Machine-learning estimates, not calculations

rhombohedral LiTaO3, interstitial Lu diffusion, q=+3 by ML-estimated HSE06 => migration barrier 3.11 eV
garnet Y3Al5O12, interstitial Pd diffusion, q=0 by surrogate HSE06 => migration barrier 0.6 eV
tetragonal ZrO2, interstitial Au diffusion, q=-1 by ML-predicted HSE06 => migration barrier 1.31 eV
rutile GeO2, interstitial Pd diffusion, q=0 by surrogate HSE06 => migration barrier 0.36 eV
bulk 2H-MoS2, interstitial Si diffusion, q=-2 by surrogate HSE06 => migration barrier 1.09 eV
β-Ga2O3, interstitial Se diffusion, q=0 by estimated HSE06 => migration barrier 0.38 eV
zircon-type ZrSiO4, interstitial S diffusion, q=+2 by ML-r²SCAN => migration barrier 1.36 eV
Al2O3 (space group R-3c), As migration by the vacancy mechanism, corundum, on O's site, paired with a vacancy of O, charge +1 by estimated r²SCAN => migration barrier 2.88 eV
bixbyite In2O3, interstitial Mo diffusion, q=+4 by surrogate r²SCAN => migration barrier 1.68 eV
ZnSe, diffusion of Se-site S via Se vacancies, q=+2 by ML-predicted r²SCAN => migration barrier 1.51 eV
GaN, diffusion of Ga-site Zr via Ga vacancies, q=-2 by ML-estimated r²SCAN => migration barrier 2.38 eV
hexagonal La2O3, diffusion of O-site Br via O vacancies, q=+1 by estimated HSE06 => migration barrier 2.88 eV
AlN, diffusion of N-site C via N vacancies, q=-2 by surrogate HSE06 => migration barrier 4.83 eV
4H-SiC, diffusion of C-site Zn via C vacancies, q=-4 by surrogate r²SCAN => migration barrier 4.22 eV
ZnTe, interstitial Ge diffusion, q=+1 by ML-r²SCAN => migration barrier 0.63 eV
InP, interstitial Mo diffusion, q=+4 by ML-estimated HSE06 => migration barrier 2 eV
rutile TiO2, interstitial W diffusion, q=+2 by ML-estimated HSE06 => migration barrier 1.93 eV
YF3 (space group Pnma), Pd migration by the interstitial mechanism, orthorhombic, charge +2 by ML-estimated r²SCAN => migration barrier 1.77 eV
MgO, diffusion of Mg-site Sr via Mg vacancies, q=-2 by surrogate HSE06 => migration barrier 2.54 eV
Si, diffusion of Si-site Zn via Si vacancies, q=-2 by ML-r²SCAN => migration barrier 1.49 eV
GaSb (space group F-43m), Mn migration by the vacancy mechanism, zinc-blende, on Ga's site, paired with a vacancy of Ga, charge +2 by ML-estimated HSE06 => migration barrier 1.61 eV
TaN (space group P-6m2), Pd migration by the vacancy mechanism, WC-type, on N's site, paired with a vacancy of N by ML-estimated r²SCAN => migration barrier 4.77 eV
C (space group Fd-3m), As migration by the interstitial mechanism, diamond-cubic, charge 0 by ML-estimated r²SCAN => migration barrier 4.16 eV
zinc-blende BN, interstitial Re diffusion, q=+2 by ML-predicted r²SCAN => migration barrier 2.18 eV